Surrogate-model predictions

With ML-estimated r2SCAN+rVV10, we obtain for PtIn$_2$ (110) [Fm$\bar{3}$m] on V$_3$Si (100) [Pm$\bar{3}$n] a separation work of 2.7 J/m².

Calculations on CuAlSe$_2$ (110) [I$\bar{4}$2d] on ZnSiAs$_2$ (110) [I$\bar{4}$2d] with ML-estimated r2SCAN+rVV10 yield a separation work of 1.38 J/m².